Surrogate-model predictions

Compound & Method & W$_{sep}$ [J/m2] \\
\hline
Fm-3m Na2S(111) on F-43m SiGe(110) & surrogate r²SCAN+rVV10 & 0.34 \\
cubic YB$_{12}$ (110) on top of orthorhombic CoB (001) & surrogate r²SCAN+rVV10 & 4.21 \\